CdNiHf2O7 (010) [Cmcm], from the bulk band edges / ML-HSE06 hybrid DFT / ionization potential: 7.53 eV
Ca2PuO5 (010) [C2/c], from the bulk band edges / ML-HSE06 hybrid DFT / ionization potential: 6.03 eV
Sr3AlO4F [Pnma], (011) surface, from the bulk band edges / ML-HSE06 hybrid DFT / ionization potential: 5.10 eV
CaPdF4 [I4/mcm], (100) surface, from the bulk band edges / ML-HSE06 hybrid DFT / ionization potential: 8.12 eV
Ca4As2O [I4/mmm], (102) surface, from the bulk band edges / ML-r2SCAN+rVV10 / ionization potential: 2.68 eV
double perovskite Ca2CoWO6 (010), from the bulk band edges / ML-r2SCAN+U / ionization potential: 6.33 eV
Hf3ZrO8 [P63], (11-20) surface, from the bulk band edges / ML-r2SCAN meta-GGA / ionization potential: 6.22 eV
Sr2CaF6 (001) [Immm], from the bulk band edges / ML-r2SCAN meta-GGA / ionization potential: 7.64 eV
BaH4As2O8 (110) [Cm], from the bulk band edges / ML-HSE06 hybrid DFT / ionization potential: 8.21 eV
SbCl3Te6 [P21/m], (10-2) surface, from the bulk band edges / ML-HSE06 hybrid DFT / ionization potential: 5.72 eV
La2FeAlO6 (10-11) [R-3], from the bulk band edges / ML-r2SCAN+U / ionization potential: 5.38 eV
monocalcium aluminate (CaAl2O4) [P2_1], (100)-oriented surface, from the bulk band edges / ML-r2SCAN meta-GGA / ionization potential: 6.62 eV